Estimates, from a fitted model

For each compound: ML-estimated in-plane lattice constant [Å]; ML-estimated volume per atom [Å³ per atom]; ML-estimated elastic modulus [GPa]; ML-estimated melting point [K]; ML-estimated coefficient of thermal expansion [10⁻⁶ K⁻¹]
Sm2BNbO7 (space group Fd-3m) = 9.67 12.2 186 1900 8.5
Cu5Ni3N3 (space group P-62m) = 4.620 11.0 138 1100 13.0
Er3Fe3SiN2 (space group P-62m) = 6.144 14.8 197 1900 9.8
Ge0.9956Te0.6S0.4 (space group Fm-3m) = 5.131 24 67 870 17.5
EuNb4Ge12 (space group Im-3) = 6.73 17.7 204 1500 11.2
OsB12 (space group Fm-3m) = 5.843 7.3 470 2100 6.7
Hf2P3Pt4 (space group P-62m) = 7.07 15.6 151 1700 9.9
Ca3Sb6N8O6 (space group P-3) = 7.76 15.7 62 1100 11.7
Mn6Te2Ru (space group P-62m) = 6.212 16.3 103 1400 17.9
LaAl0.07Ni0.93O3 (space group R-3c) = 5.402 11.3 170 1900 13.4
TaAlSnO6 (space group P42/mnm) = 4.777 10.8 314 2000 4.5
Na4.2Ba1.8Cd16Au7 (space group Fm-3m) = 10.46 23 51 890 24.6
ordered Zn0.5Hg0.5Ti2Se2N2 (space group I-4) = 7.69 16.9 97 1400 9.2
Cu3Tl (space group Pm-3n) = 5.268 14.6 87 990 20.3
RbPb2Te2O6F (space group P6_3/mmc) = 6.67 18.4 43.6 1000 19.9
Sr2ZnB2S6 (space group R-3m) = 9.93 22 52 1100 14.7
A15 V3Co = 4.768 12.8 265 1800 7.9
Au6Ni16Si7 (space group Fm-3m) = 7.39 12.4 161 1300 12.9
Li8SN2 (space group I41md) = 5.926 11.0 97 1100 22.9
CaHfF6 (space group Fm-3m) = 8.34 18.5 66 1500 -0.8
Ho2CuO4 (space group I4/mmm) = 3.821 12.2 184 2000 12.1
Er4Pt16Be33 (space group I-43d) = 8.91 11.5 183 1900 10.3
B4C0.99N0.01Cl6O (space group R3m) = 11.96 23 13.5 360 25.8
Sn4Pb3S9Cl2 (space group P6_3) = 6.36 25 43.8 960 14.5